Estimated by a model fitted to DFT

Calculations on a La_Ga substitution next to P on the Ga site in β-Ga2O3 with ML-predicted HSE06 (remark: shallow levels aren't counted) yield a (+2/0) level measured from the valence band maximum of 3.63 eV.
Calculations on the As_O-V_Ti complex in rutile TiO2 (P42/mnm) with surrogate HSE06 (remark: shallow levels aren't counted) yield a +1/-1 thermodynamic level (from VBM) of 2.25 eV.
With ML-predicted HSE06, we obtain for the V_N defect immediately neighbouring Ag substituting for Si in Si2N2O (Cmc21) a binding energy (positive if they attract) (Ag_Si(-2) + v_N(0) → Ag_Si–v_N(-2)) of 4.54 eV.
With ML-predicted HSE06, we obtain for the nearest-neighbour configuration of Co at an interstitial site and one Cl atom in place of a host O atom in α-Al2O3 (remark: shallow levels aren't counted) a ε(+1/0) − E_V of 6.43 eV.
With ML-HSE06, we obtain for the Sr-on-Hf substitution next to Be at an interstitial site in ferroelectric orthorhombic HfO2 a binding energy (positive if they attract) (Fermi level at the conduction band's bottom) of -0.03 eV.
With ML-predicted HSE06, we obtain for one Cu atom in an interstitial position in the first coordination shell of substitutional Si on the C site in 4H-SiC (remark: shallow levels aren't counted) a E(+1/0) − E_VBM of 2.65 eV.
With ML-estimated HSE06, we obtain for the N_O-C_i complex in monoclinic ZrO2 (P21/c) a neutral binding energy of 2.76 eV.
Calculations on substitutional Re on the W site as a nearest neighbour of a vacancy left by a missing S atom in 2H-WS2 (P63/mmc) with ML-HSE06 (remark: shallow levels aren't counted) yield a ε(+1/0) referenced to the valence band edge of 0.22 eV.
With ML-HSE06, we obtain for the H_i-H_i complex in quartz-type GeO2 (remark: shallow levels aren't counted) a transition level for +2/0 relative to the VBM of 3.14 eV.
Calculations on the Cr_i defect directly beside the S-on-Si substitution in diamond cubic Si with ML-estimated HSE06 yield a binding energy (positive if they attract) (Fermi level at mid-gap) of 0.9 eV.
With ML-predicted HSE06, we obtain for a complex of F replacing an O atom and W substituting for Sn in litharge-type SnO (remark: shallow levels aren't counted) a transition level above valence band (+3/+2) of 0.2 eV.
With ML-predicted HSE06, we obtain for interstitially diffusing H with charge -1 in In2O3 (bixbyite) a migration barrier of 1.31 eV.
With ML-HSE06, we obtain for an extra O atom between lattice sites as a nearest neighbour of Ba substituting for Si in α-quartz SiO2 (remark: shallow levels aren't counted) an energy of the -1/-2 transition below the conduction band bottom of 3.45 eV.
With ML-r2SCAN, we obtain for the -4 state of substitutional Ba on the B sublattice diffusing with a B vacancy in BN (F-43m) (zinc-blende) a migration enthalpy of 3.79 eV.
Calculations on Sn atom at an interstitial site in the 0 charge state in zinc-blende AlAs with ML-estimated r2SCAN yield a migration barrier of 0.95 eV.
With ML-predicted HSE06, we obtain for a nearest-neighbor pair of interstitial oxygen and selenium substituting for oxygen in rutile SnO2 (remark: shallow levels aren't counted) a ε(+2/0) − E_V of 1.63 eV.
With ML-HSE06, we obtain for substitutional yttrium on the silicon sublattice beside carbon substituting for silicon in β-Si3N4 a binding energy (positive if they attract) (C_Si(0) + Y_Si(0) → C_Si–Y_Si(0)) of 1.55 eV.
With ML-predicted HSE06, we obtain for the nearest-neighbour configuration of the Fe_i defect and substitutional C on the Cu site in cuprite Cu2O a E_B (neutral) of 1.91 eV.
Calculations on the C_Se-O_Se complex in 2H-WSe2 with surrogate HSE06 (remark: shallow levels aren't counted) yield a ε(-1/-2) above the valence band maximum of 1.23 eV.
With surrogate HSE06, we obtain for diffusing C interstitials in charge state +2 in BeO (P63mc) (wurtzite) a rate-limiting migration barrier of 2.08 eV.
Calculations on a complex of a Sr_In substitution and a V_In vacancy in zinc-blende InP with surrogate HSE06 (remark: shallow levels aren't counted) yield a transition level above valence band (-1/-2) of 1.06 eV.
Calculations on Si migration by the interstitial mechanism in GaP (F-43m) (zinc-blende, charge 0) with ML-predicted HSE06 yield a migration barrier of 0.78 eV.
With ML-predicted HSE06, we obtain for the Sn-on-Al substitution immediately neighbouring Hf substituting for La in rhombohedral LaAlO3 (R-3c) an energy lowering upon pairing, Hf_La(0) + Sn_Al(0) + e⁻ → Hf_La–Sn_Al(-1) of 0.6 eV.
Calculations on a single Ca atom replacing Ga paired with one Ca atom in place of a host Ga atom at nearest-neighbour distance in zinc-blende GaAs with ML-estimated HSE06 yield a binding energy with the Fermi level at the valence band's top of -0.01 eV.